Neural-network predictions for materials that may not exist (not simulated directly)

I4₁/amd ZrSiO₄(110)/Pnma PbCl₂(001) by ML-r2SCAN+rVV10 (remark: this method failed a lab check) => ideal work of separation 0.49 J/m^2
KNbO₃/KTaₓNb₁₋ₓO₃ (x = 0.5) heterojunction (substrate: AgTaO₃(001)) by an ML model of a dielectric-dependent hybrid + SOC (remark: this method failed a lab check) => VBO (KNbO₃ relative to KTa₀.₅Nb₀.₅O₃) 0.11 eV
Y₂Zn₁₆In(112̄0) surface (space group R3m) by ML-DFT-r2SCAN => work function Φ 4.20 eV
ordered ScSb₀.₅As₀.₅(011̄2) surface (space group R3̄m) by ML-DFT-r2SCAN => work function Φ 4.51 eV